Approximate values from a learned model for known or invented materials (not calculations):

- Y3AuMg3 in C2/m: ML-r²SCAN shear modulus 19.6 GPa
- Sb(0001) bonded to cubic perovskite-type KMgF3(110): ML-r2SCAN+rVV10 with HSE06 band edges n-SBH 3.88 eV
- NaB3 in P4/mbm, Ni on Na's site: an ML model of the study of a defect (r2SCAN, against HSE06's band edges) (remark: further charges may be stable) defect formation energy for a midgap Fermi level, minimized over the allowed atomic chemical potentials 2.14 eV
- P42/mnm IrO2(100) on P42/mnm SnO2(100), fit 3: ML-r2SCAN+rVV10 (remark: this method failed a lab check) work of separation per unit area 3.28 J/m^2
- HgZnS2 in P-4m2, aluminum-on-zinc substitution, in the growth environment that most promotes this defect: ML-r2SCAN with HSE06 band edges (remark: further charges may be stable) formation energy with the Fermi level at midgap -0.32 eV
- TiAl2 on Si(111): ML-r²SCAN specific interface energy γi 0.94 J/m^2
- chalcopyrite BeSnP2 (102), from the bulk band edges: ML-HSE IP 5.63 eV
- WN on GaN(0001): ML-r2SCAN with HSE06 band edges (remark: this method failed a lab check) n-SBH 0.16 eV